{"formula": "CeAsO3", "sg": "No. 14", "xc": "ML-r2SCAN+U and HSE06", "ε_inf": 3.95}
{"formula": "B4Se3S3", "sg": "No. 190", "xc": "ML-DFT-r2SCAN", "ion-clamped dielectric constant (r²SCAN)": 5.20}
{"formula": "LiAgCl2", "sg": "No. 122", "xc": "ML-DFT-r2SCAN", "ion-clamped dielectric constant (r²SCAN)": 3.00}
{"formula": "MgPdTeO6", "sg": "P21/c", "xc": "ML-DFT-HSE06", "ε_inf": 5.10}
{"formula": "Bi2OS2", "sg": "No. 36", "xc": "ML-DFT-r2SCAN", "ion-clamped dielectric constant (r²SCAN)": 10.0}
{"formula": "Mg4Se3S", "sg": "R3m", "xc": "ML-HSE06, on the structure from r2SCAN+rVV10", "ion-clamped dielectric constant from the HSE06 hybrid functional": 4.09}
{"formula": "CsYCu2OI4", "sg": "P2/m", "xc": "ML-DFT-HSE06", "ε_inf": 3.92}
{"formula": "NiMnGe2O6", "sg": "No. 15", "xc": "ML-r2SCAN+U and HSE06", "ε_inf": 3.61}
{"formula": "YSbO4", "sg": "No. 14", "xc": "ML-DFT-r2SCAN", "ion-clamped dielectric constant (r²SCAN)": 3.95}
{"formula": "Ca2MnSeO6", "sg": "No. 5", "xc": "ML-DFT-HSE06", "ε_inf": 3.69}
{"formula": "CaNiSi2O6 clinopyroxene", "xc": "ML-r2SCAN+U and HSE06", "ε_inf": 3.04}
{"formula": "Rb2TcBrCl5", "sg": "No. 107", "xc": "ML-DFT-r2SCAN", "ion-clamped dielectric constant (r²SCAN)": 3.32}